formula, functional, remark, predicted E_Tauc [eV]
amorphous Al83Si9Fe8 oxynitride with 50% N, ML-r²SCAN with HSE06's shift, a learned potential made the glass; this method failed a lab check, 3.83